Estimates from a network trained on simulations for possibly hypothetical materials (not simulated directly)

When Sc4GeSb2Se [P2/m] is calculated with ML-r²SCAN+rVV10, the optical reflectivity R at 633 nm is 42 %.

When KCr4S8 [R-3m] is calculated with ML-r²SCAN, the optical reflectivity R at 633 nm is 21 %.